Machine-learning estimates, not calculations

- film of Nb3Sn(110) on Ti3SiC2(0001): estimated r2SCAN+rVV10 work of separation 5.09 J m⁻²
- P21/m TiS3(001) on F-43m ZnSe(110): estimated r2SCAN+rVV10 work of separation 0.23 J m⁻²
- film of ScAl3(100) on ZnIn2Te4(001): estimated r2SCAN+rVV10 (remark: this method failed a lab check: work of separation) work of separation 1.2 J m⁻²
- P6/mmm CoSn(10-10) on R-3c Ni3C(01-12): estimated r2SCAN+rVV10 work of separation 3.25 J m⁻²
- film of Mo2GaC(10-12) on Ti(10-10): estimated r2SCAN+rVV10 work of separation 5.59 J m⁻²
- film of LiBr(100) on HfPdSn(100): estimated r2SCAN+rVV10 work of separation 0.56 J m⁻²
- film of LaB6(111) on K2SO4(100): estimated r2SCAN+rVV10 (remark: this method failed a lab check: work of separation) work of separation 0.62 J m⁻²
- Cmcm Zr3AlN(001) on Fm-3m Au(111): estimated r2SCAN+rVV10 work of separation 3.27 J m⁻²